Surrogate-model predictions for materials that may not exist (not simulated directly):

We ran ML-r2SCAN on tetragonal LaCrPO [P4/nmm, no. 129] and found that its F_vib(298 K) is 4 meV atom⁻¹. We ran ML-r2SCAN+SOC on orthorhombic thallous perchlorate (TlClO₄) [Pnma, no. 62] and found that its spin-splitting energy ΔE (CB) is 0 meV.